SrMgP3O2N5 (P21/c), sulfur dopant on a nitrogen site; ML-r2SCAN with HSE06 band edges (remark: further charges may be stable); transition level above valence band (0/-1): 3.8 eV